ML estimates for real and hypothetical materials (not calculations)

1. Ir1 Mg1 Ru1 Zr1 (1 1 0) surface in F-43m: ML-DFT-r2SCAN work function φ 4.3 eV
2. C12H10MgY4O6V2 in P-1: ML-r²SCAN+rVV10 electron effective mass m* 11 mₑ